amorphous Ta22.7Zr6.8O70.5 by ML-r²SCAN+rVV10 (remark: a learned potential made the glass) => tensile modulus 99 GPa
CaF2 (110) (Fm-3m)/CaGa2As2 (10-14) (R-3m) by ML-r²SCAN+rVV10 with HSE06 band edges => valence band lineup (CaF2 measured from CaGa2As2) -7.22 eV
film of LuMg (100) (Pm-3m) on Gd3NbO7 (010) (Cmcm) by ML-r²SCAN+rVV10 (remark: this method failed a lab check) => work per unit area to separate the interface into two free surfaces 1.67 J/m²
1L WSSe (Se side down) on a Cu (111) electrode by ML-r²SCAN+rVV10 => work per unit area to rigidly separate the interface 0.73 J/m²
monoclinic monocalcium aluminate (P21/m, #11), N-for-O substitution (N_O) by ML-r²SCAN with HSE06 band edges (remark: further charges may be stable) => donor level (0/+1) above E_v 0.96 eV
amorphous Ta71Y19Ti6Si4 oxide by ML-r²SCAN+rVV10 (remark: a learned potential made the glass) => tensile modulus 94 GPa
orthorhombic Fe3Ag4Ge4 (Immm, #71), neutral Fe vacancy (V_Fe), iron chemical potential at its upper limit by ML-r2SCAN meta-GGA => E_f 0.27 eV
cubic Li2ZnGe (F-43m, #216), (110) surface by ML-r2SCAN meta-GGA => workfunction 3.44 eV
rhombohedral Ni5CN2 (R-3m, #166) by ML-r²SCAN+rVV10 => formation enthalpy 0.13 eV/atom
β-Ga2O3–β-Al0.75In0.5Ga0.75O3 heterointerface, strained to β-Al0.5In0.5GaO3 (001) by an ML model of a dielectric-dependent hybrid with spin–orbit coupling (remark: this method failed a lab check) => conduction band lineup (β-Al0.75In0.5Ga0.75O3 measured from β-Ga2O3) 0.18 eV
SnZn2 homobilayer by ML-r²SCAN+rVV10 (remark: this method failed a lab check) => energy per unit area required to separate the layers 0.395 J/m²
cubic USn3 (Pm-3m, #221) by ML-r2SCAN meta-GGA => electrical resistivity at 300 K 28.2 μΩ cm
a-HfSiO4/IrBe interface by ML-r2SCAN meta-GGA (remark: a learned potential made the glass) => unrelaxed W_ad 1.91 J/m²
low-temperature tetragonal MgTi2O4, (100) surface, from the bulk band edges by ML-r2SCAN meta-GGA => ionization potential 3.55 eV
monoclinic CsGaTe2 (Cc, #9), (33-1) surface by ML-r²SCAN+rVV10 => surface energy γ 0.26 J/m²
monoclinic Mg2ScNi15Sb3 (C2/m, #12), interchange of one Mg atom and one Ni atom, charge: 0 by ML-r2SCAN meta-GGA => energy required to interchange two atoms on nearby lattice sites 0.51 eV
HfGe2 on GaN(10-10) by ML-r2SCAN meta-GGA => energy per unit interface area 0.45 J/m²
hexagonal Ta4Nb2H6C3 (P-6, #174) by ML-r2SCAN meta-GGA => electrical resistivity at 300 K 27.7 μΩ cm
orthorhombic Hf2PdSe6 (Immm, #71) by ML-r²SCAN+rVV10 => B_0 40.1 GPa
orthorhombic MoSi2O7 (I212121, #24), O vacancy (V_O), growth conditions most conducive to defect formation by ML-r²SCAN with HSE06 band edges (remark: further charges may be stable) => formation energy ΔE_f with the Fermi level at the center of the bandgap 1.33 eV
film of TaRuSb (110) (F-43m) on CaZrO3 (001) (Pnma) by ML-r²SCAN+rVV10 (remark: this method failed a lab check) => work per unit area to separate the interface into two free surfaces 2.20 J/m²
tetragonal CaLa3Mg4Ni3Pd3 (P4mm, #99) by ML-r2SCAN meta-GGA => estimated electronic band gap 0.00 eV
IrO2 (110) (P42/mnm)/InP (110) (F-43m) contact by ML-r²SCAN+rVV10 with HSE06 band edges (remark: this method failed a lab check) => n-type barrier height 0.54 eV
Na3La3US8 (R-3m) by ML-r²SCAN+rVV10 => effective mass of a hole (m*_h) 10.5 mₑ